# Predictions of a model fitted to DFT for real and hypothetical materials

tetragonal Ni2AlPt [P4/m]; ML-r2SCAN; bulk resistivity at room temperature 12.7 micro-ohm cm